C14H12F2MgO6 (space group P2_1/c) was studied in ML-r2SCAN+rVV10 shifted to the HSE06 gap, where its Abbe number equals 24.5.
P6_3/mmc Ti2InN(0001)/P4_2/mnm tantalum dioxide (100) was studied in ML-r2SCAN+rVV10, where its contact potential equals 0.33 eV.
Within ML-DFT (r2SCAN), Zn2Cu3Pt (space group P4/mmm) is found to have a Young's modulus of 145 GPa.
Within ML-r2SCAN+rVV10, CsDySe2 (space group R-3m) is found to have an elastic constant (C33) of 75 GPa.
Within ML-DFT (r2SCAN), Zn4Ga4Cu5Ru5 (space group P4/mmm) is found to have a resistivity times mean free path of 17.2 ×10⁻¹⁶ Ω m².
Er2Te4O11 (space group P21) was studied in ML-DFT (r2SCAN), where its formation energy with spin-orbit coupling equals -2.00 eV/atom.
Y3AsO7 (space group C222_1) was studied in ML-r2SCAN+U and HSE06, where its size of hydrostatic d equals 0.00 pC/N.
P6_3/mmc chromium aluminum carbide (10-10)/Pm-3m polonium(100) was studied in ML-r2SCAN+rVV10, where its contact potential equals -0.18 eV.
MgKSbF6 (space group Imma) was studied in ML-DFT (r2SCAN), where its distance to the next conduction band equals 0.40 eV.
Within ML-r2SCAN+U, PdHfNi2O6 (space group R3) is found to have a magnetisation of 0.012 T.
BiSAt (space group P3m1) was studied in ML-r2SCAN+rVV10 shifted to the HSE06 gap, where its predicted onset above band gap equals 0.193 eV.
Cu2V2O7 (copper pyrovanadate) (space group C2/m) was studied in ML-r2SCAN shifted to the HSE06 gap, where its onset of direct absorption at 10 per μm equals 3.61 eV.
Zn2BaSiGe (space group P4/nmm) was studied in ML-DFT (r2SCAN), where its states at Fermi level equals 0.222 per eV per atom.
LaSbSe2 (space group Cm) was studied in ML-r2SCAN+rVV10 shifted to the HSE06 gap, where its birefringence at long wavelengths equals 0.72.
Within ML-r2SCAN shifted to the HSE06 gap, Pa2Se5 (space group Pbcn) is found to have a refractive index at 589 nm (along c) of 4.12.
Within ML-r2SCAN+rVV10, C14H15Sb3 (space group P-1) is found to have a predicted least direct gap of 2.66 eV.
NbTiLa2N5 (space group Cmc2_1) was studied in ML-r2SCAN + SOC, where its valence spin splitting coefficient α equals 0.1413 eV Å.
CsYSeS (space group P63mc) was studied in ML-r2SCAN+rVV10 shifted to the HSE06 gap, where its birefringence at 589 nm equals 0.077.
Within ML-DFT (r2SCAN), IrCu7Fe4Sc12 (space group Cmmm) is found to have a lowest plasma frequency of 3.11 eV.
CuPtSc4La2 (space group Amm2) was studied in ML-DFT (r2SCAN), where its interband ε2 (1.5 eV) equals 27.0.
Within ML-r2SCAN+rVV10, ZnMg2TeO6 (space group Pna2_1) is found to have a distance to the next conduction band of 1.35 eV.
Within ML-DFT (r2SCAN), Cs2Sr2(CO3)3 (space group I213) is found to have a highest longitudinal phonon frequency at gamma of 1526 cm-1.
AlBeAsTe (space group Pmn2_1) was studied in ML-r2SCAN+rVV10, where its density equals 4.39 g/cm³.
Within ML-r2SCAN+U, TiNi2TeO6 (space group R3) is found to have a vibrational free energy (100 K) of 62.9 meV/atom.
V2AgS4 (space group I4_1/amd) was studied in ML-r2SCAN+rVV10, where its predicted band gap with spin-orbit coupling equals 0.01 eV.
Within ML-DFT (r2SCAN), CdZr2 (space group I4/mmm) is found to have a vibrational free energy (200 K) of -7.7 meV/atom.
Within ML-DFT (r2SCAN), Bi5S4 (space group R-3m) is found to have a daylight through a 10 nm film of 26.7 %.
Ti3Ni2Pt (space group P4/mmm) was studied in ML-DFT (r2SCAN), where its interband ε2 (3 eV) equals 18.0.
Ag2MgSnSe4 (space group I-42m) was studied in ML-r2SCAN+rVV10 shifted to the HSE06 gap, where its direct absorption at 589 nm equals 9.6 per μm.
TeAs2S2 (space group R-3c) was studied in ML-DFT (r2SCAN), where its hole mass (in the ab plane) equals 0.55 m_e.
C7H14F2O3 (space group Pmn2_1) was studied in ML-r2SCAN+rVV10, where its density equals 1.47 g/cm³.
Within ML-DFT (r2SCAN), V9Ru3Au4 (space group P4mm) is found to have a colour CIELAB (L*) of 82.3.